Wherever a method is named below, the value is a machine-learned estimate of what it would give, not a calculation or measurement. Some random noise has been added.

Q: What is the ML-estimated r²SCAN segregation energy per dopant atom for the Hf5Sn3/SiGe(110) heterointerface hosting the O interstitial (remark: an idealized interface)? A: -1.75 eV.
The ML-estimated HSE value of the binding energy of the complex (> 0 is attractive) for neutral defects for a nearest-neighbor Nb_Ge–Sc_Ge pair in zinc-blende Si0.5Ge0.5 (F-43m, ordered alloy) is 1.60 eV.
In the case of an overlayer of TiN(001) on TiO2(100) (rutile type) with an amount of Mn equivalent to 1/3 ML at the buried interface (remark: this method failed a lab check: a work of adhesion's change between two substrates), the relaxed separation energy per unit area from ML-estimated r2SCAN+rVV10 is 1.65 J/m2.
[ML-estimated r²SCAN] The interfacial dopant segregation energy for interstitial Fe at the interface between Hf2Ni and Si(001) (remark: an idealized interface) is -2.8 eV.
Applied to a defect pair of gold at an interstitial site and germanium-site palladium (Au_i–Pd_Ge) in zinc-blende Si0.5Ge0.5 (F-43m, atomically ordered alloy), ML-estimated HSE gives the E_bind (neutral defects, > 0 is attractive) as 2.0 eV.
The relaxed separation work (lower of the values for leaving the impurity on the film or on the substrate) obtained with ML-estimated r²SCAN for the Mo(110)/CrB-structured NbB(111) interface after the addition of 0.20 ML of N (remark: not checked against measurements) is 3.9 J/m2.
